{"compound": "As3Ca4Ni", "space_group": "Pmm2, No. 25", "method": "ML-DFT (r2SCAN)", "ρλ along the worst axis [×10⁻¹⁶ Ω m²]": 305}
{"compound": "MnPt7Sb2", "space_group": "I4/mmm, No. 139", "method": "ML-DFT (r2SCAN)", "ρλ along the worst axis [×10⁻¹⁶ Ω m²]": 17.5}
{"compound": "SrCa2Ag3", "space_group": "P4/mmm", "method": "ML-DFT (r2SCAN)", "ρλ along the worst axis [×10⁻¹⁶ Ω m²]": 12.0}
{"compound": "Ag4Cs3F11Ga", "space_group": "P-3m1, No. 164", "method": "ML-DFT (r2SCAN)", "ρλ along the worst axis [×10⁻¹⁶ Ω m²]": 511}
{"compound": "Be2Co6Cr6P7", "space_group": "Pnnn, No. 48", "method": "ML-DFT (r2SCAN)", "ρλ along the worst axis [×10⁻¹⁶ Ω m²]": 84}
{"compound": "Au2CaInSr", "space_group": "I-4m2, No. 119", "method": "ML-DFT (r2SCAN)", "ρλ along the worst axis [×10⁻¹⁶ Ω m²]": 19.6}
{"compound": "Pb3Pt12Zn", "space_group": "P4/mmm, No. 123", "method": "ML-DFT (r2SCAN)", "ρλ along the worst axis [×10⁻¹⁶ Ω m²]": 44.7}
{"compound": "IrSb3Zr5", "space_group": "P63/mcm, No. 193", "method": "ML-DFT (r2SCAN)", "ρλ along the worst axis [×10⁻¹⁶ Ω m²]": 28.7}
{"compound": "AlBi5Sr2", "space_group": "I4mm, No. 107", "method": "ML-r2SCAN+rVV10", "ρλ along the worst axis [×10⁻¹⁶ Ω m²]": 23.8}
{"compound": "LaY3Si4", "space_group": "P21/m", "method": "ML-DFT (r2SCAN)", "ρλ along the worst axis [×10⁻¹⁶ Ω m²]": 51}
{"compound": "AsV2Se6", "space_group": "C2/m", "method": "ML-r2SCAN+rVV10", "ρλ along the worst axis [×10⁻¹⁶ Ω m²]": 123}
{"compound": "Co2Fe8N2Zn9Zr", "space_group": "R-3m, No. 166", "method": "ML-DFT (r2SCAN)", "ρλ along the worst axis [×10⁻¹⁶ Ω m²]": 29.8}
{"compound": "Y8CuNi3Sn4Se24", "space_group": "P-31m", "method": "ML-r2SCAN+rVV10", "ρλ along the worst axis [×10⁻¹⁶ Ω m²]": 209}
{"compound": "SrMg7Ag5", "space_group": "Imm2", "method": "ML-DFT (r2SCAN)", "ρλ along the worst axis [×10⁻¹⁶ Ω m²]": 16.3}
{"compound": "Fe2Ta2Y", "space_group": "I4/mmm, No. 139", "method": "ML-DFT (r2SCAN)", "ρλ along the worst axis [×10⁻¹⁶ Ω m²]": 22.2}
{"compound": "CoLa8Ni2Rh", "space_group": "P2/m, No. 10", "method": "ML-DFT (r2SCAN)", "ρλ along the worst axis [×10⁻¹⁶ Ω m²]": 34.3}